Compound	Space group	Functional	Shear modulus μ [GPa]
HoLiMgN4W	#7	ML-r2SCAN meta-GGA	45.5
BrMoO4Yb	#2	ML-r2SCAN meta-GGA	23.8
In3La5	#193	ML-r2SCAN meta-GGA	14.3
GaNi2Pd	#194	ML-r2SCAN meta-GGA	61
La2SSn	#64	ML-r2SCAN meta-GGA	30.7
Al4C3N12Si3	#6	ML-r2SCAN+rVV10	62
ZnInAgAu	P21/m	ML-r2SCAN meta-GGA	21.0
BaGaIn3	#63	ML-r2SCAN meta-GGA	22.8